monoclinic ordered SnSe0.5S0.5 (P2_1/m)
functional: ML-r2SCAN and r2SCAN+rVV10
electronic permittivity: 13.6

orthorhombic RbGe3P3 (Pmc2_1)
functional: ML-HSE06
predicted band gap: 1.80 eV

Zn2CrRh5B2 (P4/mbm), neutral Cr vacancy, Cr-rich
functional: ML-r2SCAN
defect formation energy: 1.65 eV

cadmium sulfide (11-20) [P6_3mc] on top of lanthanum oxide (110) [Ia-3]
functional: ML-r2SCAN+rVV10
remark: this method failed a lab check
work of separation: 0.78 J/m²